Machine-learning estimates, not calculations

{"formula": "film of MgAu(110) (Pm-3m) on lanthanum scandate (100) (Pnma)", "xc": "ML-estimated r2SCAN+rVV10", "remark": "this method failed a lab check: work of separation", "interfacial work of separation [J/m2]": 1.28}
{"formula": "divanadium carbide (110)/zinc(0001) interface", "xc": "ML-estimated r2SCAN+rVV10", "remark": "this method has passed no lab check, and failed one on pairs that react", "interfacial work of separation [J/m2]": 3.14}
{"formula": "film of lead selenide (110) (Fm-3m) on InGaSb2(100) (P-4m2) [zincblende (110)]", "xc": "ML-estimated r2SCAN+rVV10", "interfacial work of separation [J/m2]": 0.89}
{"formula": "film of V3S(101) (I-42m) on Cu3Sn(001) (Pmmn)", "xc": "ML-estimated r2SCAN+rVV10", "interfacial work of separation [J/m2]": 2.43}
{"formula": "Fd-3m La2Zr2O7(110) on Pnma GdGaO3(100)", "xc": "ML-estimated r2SCAN+rVV10", "interfacial work of separation [J/m2]": 1.3}
{"formula": "Cmcm TiSi2(010) on R-3m BaNiF6(10-10)", "xc": "ML-estimated r2SCAN+rVV10", "remark": "this method failed a lab check: work of separation", "interfacial work of separation [J/m2]": 3.44}
{"formula": "film of ZrW2(111) (Fd-3m) on yttrium monosilicide (111) (Cmcm)", "xc": "ML-estimated r2SCAN+rVV10", "interfacial work of separation [J/m2]": 3.55}
{"formula": "film of TmIn3(111) (Pm-3m) on ScPt3(111) (Pm-3m)", "xc": "ML-estimated r2SCAN+rVV10", "interfacial work of separation [J/m2]": 3.03}
{"formula": "I4/mmm TiGa3(112) on R-3m Bi2Te2Se(0001)", "xc": "ML-estimated r2SCAN+rVV10", "remark": "this method failed a lab check: work of separation", "interfacial work of separation [J/m2]": 0.68}
{"formula": "vanadium monoboride (101)/titanium(0001) interface", "xc": "ML-estimated r2SCAN+rVV10", "remark": "this method has passed no lab check, and failed one on pairs that react", "interfacial work of separation [J/m2]": 4.92}
{"formula": "film of SrPd5(10-10) (P6/mmm) on copper indium diselenide (110) (I-42d)", "xc": "ML-estimated r2SCAN+rVV10", "remark": "this method failed a lab check: work of separation", "interfacial work of separation [J/m2]": 1.88}
{"formula": "R-3m Sb(0001) on I41/amd Sn(100)", "xc": "ML-estimated r2SCAN+rVV10", "interfacial work of separation [J/m2]": 0.51}
{"formula": "film of TaNi2(110) (I4/mmm) on Pd3Sn(110) (Pm-3m)", "xc": "ML-estimated r2SCAN+rVV10", "interfacial work of separation [J/m2]": 3.9}
{"formula": "Pnma ZrPtGe(001) on F-43m InSb(100)", "xc": "ML-estimated r2SCAN+rVV10", "remark": "this method failed a lab check: work of separation", "interfacial work of separation [J/m2]": 2.03}
{"formula": "film of strontium zirconate (110) (Pm-3m) on manganese(II) fluoride (110) (P4_2/mnm)", "xc": "ML-estimated r2SCAN+rVV10", "interfacial work of separation [J/m2]": 1.36}
{"formula": "film of Ag2SiS3(10-1) (P2_1/c) on tungsten diselenide (0001) (P6_3/mmc)", "xc": "ML-estimated r2SCAN+rVV10", "interfacial work of separation [J/m2]": 0.26}